Estimates for ideal, clean interfaces

According to estimated r2SCAN+rVV10, Ti2O(0001) (P-3m1) deposited on PbS(100) (Fm-3m) (remark: this method failed a lab check: work of separation) has a work of separation W_sep of 3.2 J m-2. At the estimated r2SCAN+rVV10 level, Cu3Sn(100) (Pmmn) deposited on ThTe(110) (Pm-3m) shows a work of separation W_sep of 1.69 J m-2. According to estimated r2SCAN+rVV10, Al5C3N(0001) (P6_3/mmc) deposited on CuBS2(110) (I-42d) has a work of separation W_sep of 0.46 J m-2. At the estimated r2SCAN+rVV10 level, Pd3Sn(100) (Pm-3m) deposited on LaRh2(111) (Fd-3m) shows a work of separation W_sep of 3.15 J m-2. At the estimated r2SCAN+rVV10 level, Im-3m Cr(100) on Ima2 Ba2In2O5(100) (remark: this method failed a lab check: work of separation) shows a work of separation W_sep of 3.52 J m-2. At the estimated r2SCAN+rVV10 level, YSi2(10-10) (P6/mmm) deposited on BaTe3(001) (P-42_1m) (remark: this method failed a lab check: work of separation) shows a work of separation W_sep of 0.87 J m-2. According to estimated r2SCAN+rVV10, Mg(0001) (P6_3/mmc) deposited on Sn(101) (I4_1/amd) has a work of separation W_sep of 1.21 J m-2. At the estimated r2SCAN+rVV10 level, BaNb2O6(010) (C222_1) deposited on GaSb(110) (F-43m) shows a work of separation W_sep of 0.67 J m-2. According to estimated r2SCAN+rVV10, Cmcm HfGe2(021) on Fm-3m K2Te(110) (remark: this method failed a lab check: work of separation) has a work of separation W_sep of 0.56 J m-2. At the estimated r2SCAN+rVV10 level, P63/mmc NiAs(10-11) on I-42m V3S(110) shows a work of separation W_sep of 2.88 J m-2. According to estimated r2SCAN+rVV10, P4/mmm SrNb4O6(001) on C2/c Ba2ZnO3(001) (remark: this method failed a lab check: work of separation) has a work of separation W_sep of 1.28 J m-2. According to estimated r2SCAN+rVV10, NbGa3(112) (I4/mmm) deposited on CdP2(100) (Pna2_1) (remark: this method failed a lab check: work of separation) has a work of separation W_sep of 1.48 J m-2. According to estimated r2SCAN+rVV10, TaSb2(001) (C2/m) deposited on YRh2(100) (Fd-3m) has a work of separation W_sep of 3.55 J m-2. At the estimated r2SCAN+rVV10 level, InN(10-10) (P6_3mc) deposited on ZnS(110) (F-43m) shows a work of separation W_sep of 0.92 J m-2. According to estimated r2SCAN+rVV10, CuSe2(101) (Pnnm) deposited on HfS2(0001) (P-3m1) (remark: this method failed a lab check: work of separation) has a work of separation W_sep of 0.25 J m-2. At the estimated r2SCAN+rVV10 level, TaN-terminated ε-Fe2N-structured Ta2N(10−11) with a Nb(110) overlayer (remark: this method has passed no lab check, and failed one on pairs that react) shows a work of separation W_sep of 3.52 J m-2. According to estimated r2SCAN+rVV10, P-3m1 TiSe2(0001) on P42/mnm Ti2N(110) has a work of separation W_sep of 2.84 J m-2. According to estimated r2SCAN+rVV10, Pd3Sn(110) (Pm-3m) deposited on Cr3C2(001) (Pnma) has a work of separation W_sep of 3.66 J m-2. According to estimated r2SCAN+rVV10, CuAl2(101) (I4/mcm) deposited on Ni2Ge(100) (Pnma) has a work of separation W_sep of 2.81 J m-2. At the estimated r2SCAN+rVV10 level, SiO2(100) (I-42d) deposited on CaMgC2O6(10-14) (R-3) shows a work of separation W_sep of 1.71 J m-2. According to estimated r2SCAN+rVV10, P-31m Ta2N(0001) on Fm-3m HfO2(111) (remark: this method failed a lab check: work of separation) has a work of separation W_sep of 2.32 J m-2. At the estimated r2SCAN+rVV10 level, Ir(100) (Fm-3m) deposited on MgH2(110) (P4_2/mnm) (remark: this method failed a lab check: work of separation) shows a work of separation W_sep of 3.08 J m-2. According to estimated r2SCAN+rVV10, W2B(001) (I4/mcm) deposited on SrTiO3(100) (Pm-3m) (remark: this method failed a lab check: work of separation) has a work of separation W_sep of 4.01 J m-2. According to estimated r2SCAN+rVV10, NbO(100) (Pm-3m) deposited on Zr3Al3C5(0001) (P6_3/mmc) has a work of separation W_sep of 3.2 J m-2. According to estimated r2SCAN+rVV10, MgAu(100) (Pm-3m) deposited on Ta4N5(001) (I4/m) has a work of separation W_sep of 1.75 J m-2. According to estimated r2SCAN+rVV10, F-43m AlSb(110) on I41/a AgTcO4(101) has a work of separation W_sep of 1.05 J m-2. According to estimated r2SCAN+rVV10, GaN(10-10) (P6_3mc) deposited on TlInSe2(100) (I4/mcm) has a work of separation W_sep of 0.55 J m-2. At the estimated r2SCAN+rVV10 level, R-3m TlBiTe2(01-12) on R-3m RbLaS2(10-14) shows a work of separation W_sep of 0.34 J m-2. According to estimated r2SCAN+rVV10, V3S(101) (I-42m) deposited on Ta(110) (Im-3m) has a work of separation W_sep of 4.2 J m-2. At the estimated r2SCAN+rVV10 level, P-4m2 AlInP2(100) [zincblende (110)] on Fd-3m ZnGa2O4(100) shows a work of separation W_sep of 2.6 J m-2. According to estimated r2SCAN+rVV10, Pt3Si(110) (C2/m) deposited on BaTiO3(100) (P4mm) (remark: this method failed a lab check: work of separation) has a work of separation W_sep of 1.59 J m-2. At the estimated r2SCAN+rVV10 level, Ti9Se2(010) (Pbam) deposited on TiN(100) (Fm-3m) shows a work of separation W_sep of 1.95 J m-2.